Al2 Ge2 O9 Ra2 (P3) by ML-r²SCAN => E_f -2.74 eV/atom
gadolinium monosilicide/gallium nitride (0001) metal-semiconductor junction by ML-r²SCAN => areal energy density of the interface 0.55 J m-2
NaGeNbO5 (Cc) by ML-r2SCAN+rVV10 => mh 3.7 m_0
a-Ti0.51Pb0.25Zr0.24O1.75 by ML-r2SCAN with HSE06's shift (remark: a learned potential made the glass; this method failed a lab check) => predicted Tauc bandgap Eg 3.75 eV
hexagonal ruthenium (10-11)/hexagonal thallium indium disulfide (0001) by ML-r2SCAN+rVV10 with HSE06 band edges (remark: this method failed a lab check) => electron injection barrier -0.17 eV
trigonal CaO2H2 (0001) on top of tin selenide (100) (Pnma) by ML-r2SCAN+rVV10 with HSE06 band edges => valence band offset ΔEv (positive if lower in SnSe) -1.94 eV
Ir1 Se16 W7 (Amm2) by ML-r2SCAN+rVV10 => B0 52 GPa
Ag2 Al1 Au1 (F-43m), (100) surface plane by ML-r²SCAN => E_vac − EF 4.36 eV